# Neural-network predictions for real and hypothetical materials (not calculations)

Calculations on cubic SrZn4Te5 (space group P2_13, cubic) with ML-r2SCAN+rVV10 yield a bulk modulus of 41.3 GPa.
With ML-r²SCAN, we obtain for orthorhombic ordered Ba0.5Sr0.5Zn2 (space group Immm, orthorhombic) a bulk modulus of 34.6 GPa.
With ML-r2SCAN+rVV10, we obtain for AgZn2Te3 (space group Cc) a bulk modulus of 50.9 GPa.
Calculations on ZrPd2Ag (space group I4/mmm) with ML-GGA-PBEsol yield a bulk modulus of 173 GPa.